Estimates for ideal, clean interfaces

Compound; Theory; Remark; Result
YH₂ (110)/SrS₂ (001) interface; ML-predicted r2SCAN+rVV10; this method failed a lab check: work of separation; work of separation per unit area 2.46 J m⁻²
CaAl₄O₇ (100)/BaSiO₃ (001) interface; ML-predicted r2SCAN+rVV10; -; work of separation per unit area 1.17 J m⁻²
TiAl₃ (101)/BaGeO₃ (001) interface; ML-predicted r2SCAN+rVV10; this method failed a lab check: work of separation; work of separation per unit area 1.37 J m⁻²
P-31m Ta2N(10-10) on Pnma Pd3B(010); ML-predicted r2SCAN+rVV10; -; work of separation per unit area 4.05 J m⁻²
Os (0001)/ZrGeTe₄ (010) interface; ML-predicted r2SCAN+rVV10; this method failed a lab check: work of separation; work of separation per unit area 1.26 J m⁻²
Pm-3n Nb3Pt(111) on R-3m PtCoO2(0001); ML-predicted r2SCAN+rVV10; -; work of separation per unit area 6.34 J m⁻²
Fm-3m ThO2(110) on Pnma Ca3SiO(001); ML-predicted r2SCAN+rVV10; -; work of separation per unit area 1.54 J m⁻²
Fm-3m PrH2(111) on Pm-3m NbIr3(100); ML-predicted r2SCAN+rVV10; -; work of separation per unit area 3.56 J m⁻²
Er (0001)/RuGa₂ (001) interface; ML-predicted r2SCAN+rVV10; this method failed a lab check: work of separation; work of separation per unit area 3.46 J m⁻²
FeNi₃ (100)/Pt (111) interface; ML-predicted r2SCAN+rVV10; -; work of separation per unit area 5.29 J m⁻²
film of Y (0001) on Ti-ended Ti₅Si₃ (0001); ML-predicted r2SCAN+rVV10; this method has passed no lab check, and failed one on pairs that react; interface separation energy 2.66 J m⁻²
GdNbO₄ (010)/AlN (112̄0) interface; ML-predicted r2SCAN+rVV10; -; work of separation per unit area 2.92 J m⁻²
KPrS₂ (101̄4)/SrF₂ (110) interface; ML-predicted r2SCAN+rVV10; -; work of separation per unit area 0.71 J m⁻²
TiSi₂ (001) (Fddd)/NbSe₂ (0001) interface; ML-predicted r2SCAN+rVV10; -; work of separation per unit area 1.24 J m⁻²
Pnnm PtGe2(101) on P63/mmc Ti3Al(10-10); ML-predicted r2SCAN+rVV10; -; work of separation per unit area 3.55 J m⁻²
La₂Zr₂O₇ (110)/CsH (110) interface; ML-predicted r2SCAN+rVV10; -; work of separation per unit area 0.61 J m⁻²
YbHg (110)/cubic ZnS (100) interface; ML-predicted r2SCAN+rVV10; this method failed a lab check: work of separation; work of separation per unit area 1.69 J m⁻²
film of TiN (001) on corundum-structured Al₂O₃ (112̄0); ML-predicted r2SCAN+rVV10; this method failed a lab check: a work of adhesion's change between two substrates; interface separation energy 0.91 J m⁻²
film of Ag (001) on ZrC (110); ML-predicted r2SCAN+rVV10; this method has passed no lab check, and failed one on pairs that react; interface separation energy 2.26 J m⁻²
I-4 Ti3Ge(101) on Cmcm Zr3AlN(001); ML-predicted r2SCAN+rVV10; -; work of separation per unit area 3.58 J m⁻²
CoSi₂ (110)/NaBr (110) interface; ML-predicted r2SCAN+rVV10; this method failed a lab check: work of separation; work of separation per unit area 0.46 J m⁻²
film of Pd (111) on HfN (110); ML-predicted r2SCAN+rVV10; this method has passed no lab check, and failed one on pairs that react; interface separation energy 4.21 J m⁻²
TaNi₃ (010)/CuBSe₂ (101) interface; ML-predicted r2SCAN+rVV10; this method failed a lab check: work of separation; work of separation per unit area 2.75 J m⁻²
CaCN₂ (011̄2)/SrSb₂O₆ (101̄2) interface; ML-predicted r2SCAN+rVV10; -; work of separation per unit area 1.03 J m⁻²